Machine-learning estimates, not calculations

| Formula | Method | Work of separation [J/m²] |
|---|---|---|
| indium monosulfide (010) (Pnnm) with a potassium sulfate (001) (Pnma) overlayer | estimated r2SCAN+rVV10 | 0.2 |
| chromium monoboride (111) (Cmcm) with a dihafnium silicide (211) (I4/mcm) overlayer | estimated r2SCAN+rVV10 | 4.2 |
| Fm-3m MgO(100) on I4/mmm K2MgH4(001) | estimated r2SCAN+rVV10 | 0.4 |
| Ta3Al2C(110) (P4_132) with a titanium monoselenide (10-10) (P6_3/mmc) overlayer | estimated r2SCAN+rVV10 | 2.4 |